Machine-learning estimates, not calculations

Q: What does surrogate r2SCAN+rVV10 give for P6/mmm AlB2(10-12) on Fm-3m TiN(100)?
A: The work of separation is 1.86 J/m².

Task: estimate the surrogate r2SCAN+rVV10 result for Be (101̄0) on a ZnO (101̄0) substrate (remark: this method failed a lab check: work of separation).
Answer: work of separation 2.13 J/m²